Rough figures, taken from calculations and perturbed at random

approximate HSE06 gives a magnesium atom occupying a silicon site next to phosphorus substituting for carbon in 4H-SiC a binding energy (positive if they attract) (Mg_Si(0) + P_C(+1) → Mg_Si–P_C(+1)) of 0.62 eV. approximate HSE06 gives the Ta-on-Hf substitution directly beside Ba on the Hf sublattice in monoclinic HfO2 a binding energy (attraction positive) for Ba_Hf(-2) + Ta_Hf(+1) → Ba_Hf–Ta_Hf(-1) of 0.85 eV. approximate HSE06 predicts that the nearest-neighbour pair of Al at a site normally held by La and one Y atom in place of a host La atom in hexagonal La2O3 (P-3m1) has a binding energy associated with Al_La(-1) + Y_La(0) → Al_La–Y_La(-1) of 0.02 eV. approximate HSE06 gives the nearest-neighbour pair of Zr occupying one Ga site and the Ge_Ga substitutional defect in β-Ga2O3 a neutral complex dissociation energy of -0.29 eV. approximate HSE06 predicts that Al substituting for Ga next to In substituting for Ga in hexagonal GaN has a complex binding energy, Al_Ga(0) + In_Ga(0) → Al_Ga–In_Ga(0) of 0.5 eV. approximate HSE06 gives a nearest-neighbor pair of an Al_Si substitution and substitutional Al on the Si sublattice in β-Si3N4 a complex binding energy with E_F at the valence band's top of 0.22 eV. approximate HSE06 gives the Zn_Ga substitutional defect and the Ga vacancy on neighbouring sites in CuAu-I ordered InGaAs2 (P-4m2) (an ordered alloy) (remark: Zn_Ga–v_Ga(-1) can rearrange into a lower defect; Zn_Ga–v_Ga can rearrange into a lower defect; v_Ga can rearrange into a lower defect) a neutral-state association energy of 0.14 eV. approximate HSE06 predicts that a Li_i interstitial beside a Na_Zn substitution in B4 ZnO (remark: a level of Na_Zn may be missing) has a binding energy in the neutral charge state of 3.1 eV.